Task: estimate the ML-r2SCAN result for Pr2C2H (space group P21/m).
Answer: longitudinal acoustic velocity 4.62 km s⁻¹

Task: estimate the ML-r2SCAN result for RbLiScF5 (space group C2/c).
Answer: longitudinal acoustic velocity 4.58 km s⁻¹

Task: estimate the ML-r2SCAN+rVV10 result for PaY₂ (space group P-3m1).
Answer: longitudinal acoustic velocity 3.53 km s⁻¹

Task: estimate the ML-r2SCAN result for CaLa₂CuCo (space group P4/mmm).
Answer: longitudinal acoustic velocity 3.50 km s⁻¹